All results below come from a machine-learned surrogate that estimates what the named method would give; none is a calculation or measurement. Some random noise has been added.

The short answer is that the estimated HSE06 binding energy (drop in energy from two distant neutral defects to one neutral pair) for the Cu_Si substitutional defect and an extra Hf atom between lattice sites side by side in silicon is 2.25 eV.
If you need the relaxed adhesion energy (work per area to split the interface, minimized over which surface keeps the impurity) for MgGa2O4(001) (spinel structure) coated with Ni(001), with 4.3 N atoms per square nanometre at the boundary (remark: not checked against measurements), estimated r2SCAN gives 0.57 J/m2.
The estimated HSE06 data give the pair binding energy for Re substituting for Si adjacent to an extra Ta atom between lattice sites in Si (Fd-3m) (remark: all defects neutral) as 2.0 eV.
Applied to the interface between Pd(111) and tungsten carbide-type MoC(10-10) containing 13.4 atoms of S per square nanometre (remark: this method has passed no lab check, and failed one on pairs that react), estimated r2SCAN+rVV10 gives the work of adhesion (energy per area to part the interface into relaxed surfaces, leaving the impurity where the energy is lower) as 2.0 J/m2.
Within the estimated HSE06 approximation, the attachment energy (one extra neutral interstitial joining a neutral cluster, positive if bound) for an interstitial N atom held at a vacancy with two C on neighbouring lattice sites in Ge takes the value 3.9 eV.
Method: estimated HSE06; property: binding energy (drop in energy from two distant neutral defects to one neutral pair); structure: an interstitial Li atom paired with Fe occupying one La site at nearest-neighbour distance in La2O3; value: about 2.4 eV.
Result for the In(101)-on-Mo2C(111) (ζ-Fe2N structure) interface carrying S at a dose of 1.2e15 cm^-2 (remark: this method has passed no lab check, and failed one on pairs that react), estimated r2SCAN+rVV10 level, relaxed work of adhesion: 1.7 J/m2.
We consider an overlayer of Cr(110) on Co2Si-type Ni2Si(100) with O at a dose of 1.2e15 cm^-2 at the buried interface (remark: this method has passed no lab check, and failed one on pairs that react), for which the estimated r2SCAN+rVV10 work of separation (relaxed, with the impurity staying on whichever surface gives the lower energy) is 1.30 J/m².
What does estimated r2SCAN give for the segregation energy (negative when the best interface site is more stable than a site inside the semiconductor) of the Lu/Si(001) heterointerface hosting N at a site normally held by Si (remark: an idealized interface)? -3.2 eV.
As for the Ga-on-Ge substitution at the Rh/Ge(110) interface (remark: an idealized interface), the bulk-to-interface transfer energy (dopant energy at the best interface site minus that in the semiconductor) with estimated r2SCAN comes out at about -0.6 eV.
The bulk-to-interface transfer energy (dopant energy at the best interface site minus that in the semiconductor) for N occupying one Si site at an interface site in the Bi/Si(001) stack (remark: an idealized interface), according to estimated r2SCAN, is -1.7 eV.
For the Zn_Si substitutional defect at the junction of Ta2Ni and Si(001) (remark: an idealized interface), the estimated r2SCAN interface segregation energy (lowest-energy interface site minus semiconductor bulk site) is -2.01 eV.
Turning to a single In atom replacing Si placed at the Sb-on-Si(001) interface (remark: an idealized interface), the estimated r2SCAN dopant segregation energy (positive if the dopant prefers the semiconductor interior to every interface site) amounts to -1.3 eV.
The pair binding energy (energy of the isolated neutral defects minus that of the neutral pair) obtained with estimated HSE06 for Ni at a site normally held by Si and one Sc atom in an interstitial position on neighbouring sites in silicon is 1.83 eV.
Within estimated HSE06, the pair binding energy for the As_S substitutional defect and one Fe atom in an interstitial position on neighbouring sites in MoS2 (P63/mmc) (remark: all defects neutral) comes to 1.6 eV.
The sequential binding energy (energy with which the preformed neutral cluster holds one further neutral interstitial) for an interstitial Ta atom attached to a cluster of one Be substituted next to a vacancy in silicon, according to estimated HSE06, is about 3.0 eV.
The value we adopt for the estimated r2SCAN bulk-to-interface segregation energy of the Zn_i defect sitting between the amorphous Ga2O3 film and the Si(001) surface (remark: an idealized interface; a learned potential made the glass) is -1.4 eV.
